Output of a DFT surrogate.

We ran ML-r2SCAN meta-GGA on Zr₃Co₂CuGa₂Mg in Amm2, No. 38 and found that its resistivity times mean free path along best axis is 14.2 ×10⁻¹⁶ Ω m². We ran ML-r2SCAN meta-GGA on LaRuPd₂Sn₄ in R3̄m, No. 166 and found that its mean interband ε2 from 800 to 2500 nm is 26.9.